Neural-network predictions (not calculations):

Task: estimate the ML-r²SCAN result for GaN$_{4}$Y$_{3}$ [#8].
Answer: orientation-averaged linear expansion coefficient α(300 K) 6.4 ppm/K

Task: estimate the ML-r2SCAN, quasi-harmonic to first order result for BNbO$_{6}$Te [#143].
Answer: α$_{V}$/3 at 300 K (r2SCAN) 9.4 ppm/K